# Learned estimates of DFT results for possibly hypothetical materials (not first-principles results)

Task: estimate the ML-r2SCAN meta-GGA result for C9H7AgN2 (P2_1, no. 4).
Answer: refractive index 1.8